Rough figures, taken from calculations and perturbed at random

When Zr replacing a Hf atom beside C on the O site in HfO2 (Pca21) is calculated with approximate HSE06 (remark: C_O–Zr_Hf(+6) has rearranged away from the named sites; the host may rearrange around C_O–Zr_Hf(+6); C_O–Zr_Hf(+6) may not be converged; the host may rearrange around C_O(+6); C_O(+6) may not be converged), the complex binding energy for total charge +6 is -0.18 eV.

When the As vacancy beside Si in place of one In atom in CuAu-I ordered InGaAs2 (an ordered alloy) is calculated with approximate HSE06 (remark: the host may rearrange around Si_In–v_As(0)), the ε(+2/0) measured down from the conduction band edge is -0.3 eV.

When mobile interstitial Pt in charge state +2 in SiO2 (P3221) (α-quartz) is calculated with approximate r2SCAN, the kinetic barrier to long-range diffusion (along [0 0 1]) is 0.15 eV.

When a vacant Al site and substitutional Ga on the Al site on neighbouring sites in α-Al2O3 (R-3c) is calculated with approximate HSE06 (remark: Ga_Al–v_Al can rearrange into a lower defect; v_Al can rearrange into a lower defect), the fixed-charge binding energy for Ga_Al(0) + v_Al(-1) → Ga_Al–v_Al(-1) is 0.01 eV.

When B occupying one Si site immediately neighbouring the O-on-C substitution in 4H-SiC is calculated with approximate HSE06 (remark: B_Si–O_C(-1) may not be converged; at or just beyond a band edge in HSE06), the 0/-1 ionization level above the VBM is 3.47 eV.

When Nb on Ti's site next to Y on Ti's site in anatase TiO2 (I41/amd) is calculated with approximate HSE06, the complex binding energy, Nb_Ti(+1) + Y_Ti(-1) → Nb_Ti–Y_Ti(0) is -0.33 eV.

We ran approximate HSE06 on an arsenic atom occupying a nitrogen site paired with zinc on the gallium site in wurtzite GaN (P63mc) (remark: As_N–Zn_Ga can rearrange into a lower defect) and found that its position of the 0/-1 level above the VBM is 1.98 eV.

When the +3 state of Cl_O–V_O pair in In2O3 (Ia-3) (bixbyite) is calculated with approximate r2SCAN, the migration barrier (in all three dimensions) is 1.73 eV.

We ran approximate HSE06 on Al on Ga's site next to interstitial O in monoclinic Ga2O3 and found that its charge-conserving binding energy for Al_Ga(0) + O_i(0) → Al_Ga–O_i(0) is -0.18 eV.

When the N interstitial and Ga occupying one Al site side by side in wurtzite AlN is calculated with approximate HSE06, the binding energy (positive if they attract) (Ga_Al(0) + N_i(+2) → Ga_Al–N_i(+2)) is -0.13 eV.

When Ti interstitial [+4] in YF3 (orthorhombic) is calculated with approximate HSE06, the rate-limiting migration barrier (along [0 1 0]) is 1.74 eV.

We ran approximate HSE06 on the V_Hf defect with the Ta-on-Hf substitution as its nearest neighbour in Hf0.5Zr0.5O2 in hafnia's polar orthorhombic form, with Hf and Zr in alternate (001) planes (remark: the host may rearrange around Ta_Hf–v_Hf(0); the host may rearrange around v_Hf(-1); v_Hf can rearrange into a lower defect) and found that its complex binding energy, Ta_Hf(+1) + v_Hf(-1) → Ta_Hf–v_Hf(0) is 0.39 eV.

We ran approximate r2SCAN on interstitial As diffusion in Sc2O3 (Ia-3) (bixbyite, charge +5) (remark: r2SCAN's barrier changed by -0.57 eV from the smaller supercell to the larger, so it may not be converged in the cell's size) and found that its migration enthalpy (in all three dimensions) is 1.52 eV.